Machine-learning estimates (not simulated directly).

S-Sb-Si glass (6 at.% Sb and 5 at.% Si, balance S) by ML-HSE06 (remark: a learned potential made the glass) → estimated bandgap without tail states 2.90 eV